Estimated by a model fitted to DFT

| crystal | functional | remark | work of separation [J/m²] |
|---|---|---|---|
| ScAlN₂ (010) [wurtzite (10-10)] on a cadmium fluoride (111) substrate | ML-estimated r²SCAN+rVV10 | - | 1.78 |
| Si₃Ge (210) [diamond structure (310)] on a tantalum borate (110) substrate | ML-estimated r²SCAN+rVV10 | - | 1.42 |
| TmTl (100) on a magnesium oxide (100) substrate | ML-estimated r²SCAN+rVV10 | this method failed a lab check: work of separation | 0.83 |
| rhodium (100) on a ZrMo₂ (111) substrate | ML-estimated r²SCAN+rVV10 | - | 6.04 |
| ScRh₃ (111) on a molybdenum mononitride (11-20) substrate | ML-estimated r²SCAN+rVV10 | - | 4.38 |
| diplatinum silicide (112) on a gallium phosphide (100) substrate | ML-estimated r²SCAN+rVV10 | this method failed a lab check: work of separation | 1.89 |
| Pd₂B (101) on a SmRh (110) substrate | ML-estimated r²SCAN+rVV10 | - | 2.95 |
| titanium aluminide (001) on a titanium disilicide (010) (Cmcm) substrate | ML-estimated r²SCAN+rVV10 | - | 4.89 |
| Co(0001) on V-ended V2AlC(0001) (211 MAX structure) | ML-estimated r²SCAN+rVV10 | this method has passed no lab check, and failed one on pairs that react | 5.19 |
| SnF₃ (100) on a KNdS₂ (10-14) substrate | ML-estimated r²SCAN+rVV10 | - | 0.59 |
| bismuth (0001)/Ti-terminated Ti₂GaC (0001) | ML-estimated r²SCAN+rVV10 | this method has passed no lab check, and failed one on pairs that react | 2.2 |
| dititanium nitride (111) on an indium (001) substrate | ML-estimated r²SCAN+rVV10 | - | 2.38 |